Surrogate-model predictions

ZnGa<sub>2</sub>Se<sub>4</sub>(100) with a Mo<sub>3</sub>Ga(100) overlayer; estimated r2SCAN+rVV10 (remark: this method failed a lab check: work of separation); W<sub>sep</sub>: 2.06 J/m²
AlTi<sub>4</sub>N<sub>3</sub>(0001) with a Nb<sub>3</sub>Au(100) overlayer; estimated r2SCAN+rVV10; W<sub>sep</sub>: 4.68 J/m²
NiAl(110)/NaF(110) (rock salt type); estimated r2SCAN+rVV10 (remark: this method failed a lab check: a work of adhesion's change between two substrates); W<sub>sep</sub>: 0.7 J/m²
NiAl(110)/HfC(110) (rock salt type); estimated r2SCAN+rVV10 (remark: this method has passed no lab check, and failed one on pairs that react); W<sub>sep</sub>: 3.69 J/m²
I41/amd Sn(110) on Cmcm TiSi2(021); estimated r2SCAN+rVV10; W<sub>sep</sub>: 1.52 J/m²
Fe(110)/YF<sub>3</sub>(010) (β-YF3 type); estimated r2SCAN+rVV10 (remark: this method failed a lab check: a work of adhesion's change between two substrates); W<sub>sep</sub>: 0.64 J/m²
P63mc CdSe(10-10) on Fm-3m Li2Se(111); estimated r2SCAN+rVV10; W<sub>sep</sub>: 0.51 J/m²
HfS<sub>2</sub>(0001) with a TiRu(110) overlayer; estimated r2SCAN+rVV10 (remark: this method failed a lab check: work of separation); W<sub>sep</sub>: 1.96 J/m²
CuBr(110) with a cubic ZnS(110) overlayer; estimated r2SCAN+rVV10; W<sub>sep</sub>: 0.85 J/m²
orthorhombic SrZrO<sub>3</sub>(010) with a NiAl(110) overlayer; estimated r2SCAN+rVV10 (remark: this method failed a lab check: work of separation); W<sub>sep</sub>: 1.39 J/m²
I4/mmm In(101) on P63/mmc Co(10-10); estimated r2SCAN+rVV10; W<sub>sep</sub>: 2.54 J/m²
Sc<sub>2</sub>S<sub>3</sub>(001) with a hexagonal BN(0001) overlayer; estimated r2SCAN+rVV10; W<sub>sep</sub>: 0.33 J/m²
PbTe(110) with a BaO(100) overlayer; estimated r2SCAN+rVV10; W<sub>sep</sub>: 0.48 J/m²
CuGaO<sub>2</sub>(01-12) with a Cu<sub>2</sub>ZnGeTe<sub>4</sub>(001) overlayer; estimated r2SCAN+rVV10; W<sub>sep</sub>: 0.64 J/m²
TiN(001)/Li<sub>2</sub>O(110) (antifluorite type); estimated r2SCAN+rVV10 (remark: this method failed a lab check: a work of adhesion's change between two substrates); W<sub>sep</sub>: 0.89 J/m²
HoTl(110) with a NdHg(111) overlayer; estimated r2SCAN+rVV10; W<sub>sep</sub>: 1.9 J/m²